Ho₂ZnO₄ (space group C2/m, #12)
functional: ML-DFT-r2SCAN
conduction-band effective mass: 0.51 m_0

BeP₈H₁₀C₂₀S₂F₈ (space group P1̄, #2)
functional: ML-r²SCAN+rVV10
conduction-band effective mass: 4.3 m_0

NaPrIn₄S₈ (space group Fddd, #70)
functional: ML-DFT-r2SCAN
conduction-band effective mass: 0.31 m_0

C₂₀H₁₄N₆PdS₄ (space group P1̄, #2)
functional: ML-r²SCAN+rVV10
conduction-band effective mass: 6.5 m_0

AlGaSbP (space group P-1)
functional: ML-r²SCAN+rVV10
conduction-band effective mass: 0.34 m_0

Sr₂SeF₂ (space group I4/mmm, #139)
functional: ML-r²SCAN+rVV10
conduction-band effective mass: 0.67 m_0

KNa4GeAs3 (space group Pnma)
functional: ML-r²SCAN+rVV10
conduction-band effective mass: 0.66 m_0

Cs₆GaAg₃Mo₆O₂₄ (space group Cm, #8)
functional: ML-DFT-r2SCAN
conduction-band effective mass: 8.6 m_0

Rh₂Te₂IBr (space group Cm, #8)
functional: ML-r²SCAN+rVV10
conduction-band effective mass: 0.45 m_0

Mg₂ThO₂(NiO₃) (space group Pbam, #55)
functional: ML-DFT-r2SCAN
conduction-band effective mass: 3.5 m_0

Ca₄AsH₃I₈ (space group C2/m, #12)
functional: ML-r²SCAN+rVV10
conduction-band effective mass: 1.04 m_0

CsBS3 (space group P21/c)
functional: ML-r²SCAN, without spin-orbit coupling, over all directions
conduction-band effective mass: 2.8 m_0

LiAg2VO4 (space group I4/mcm)
functional: ML-r²SCAN+rVV10
conduction-band effective mass: 1.34 m_0

GeSeS (space group I4̄2d, #122)
functional: ML-DFT-r2SCAN
conduction-band effective mass: 0.68 m_0

ThHf₂O₆ (space group P3₂21, #154)
functional: ML-DFT-r2SCAN
conduction-band effective mass: 3.8 m_0

TlCuUSe₃ (space group Cmcm, #63)
functional: ML-r²SCAN+rVV10
conduction-band effective mass: 3.2 m_0

KSbClF₃ (space group Pbca, #61)
functional: ML-DFT-r2SCAN
conduction-band effective mass: 1.61 m_0

BaH2 (space group Pnma)
functional: ML-DFT-r2SCAN
conduction-band effective mass: 0.75 m_0

CaCo₂(NbO₄)₂ (space group R3̄, #148)
functional: ML-r²SCAN+U
conduction-band effective mass: 8.7 m_0

NaSbS₂ (space group P1, #1)
functional: ML-DFT-r2SCAN
conduction-band effective mass: 0.53 m_0

C16H20ClNO2 (space group P-1)
functional: ML-r²SCAN+rVV10
conduction-band effective mass: 7.8 m_0

Rb₈I₄Br₃Cl (space group R3̄m, #166)
functional: ML-r²SCAN+rVV10
conduction-band effective mass: 0.38 m_0

Ac2Mn2Cu3Pd3O16 (space group P-1)
functional: ML-r²SCAN+U
conduction-band effective mass: 3.9 m_0

Mg₄TaNbIn₂O₁₂ (space group Cmcm, #63)
functional: ML-DFT-r2SCAN
conduction-band effective mass: 0.82 m_0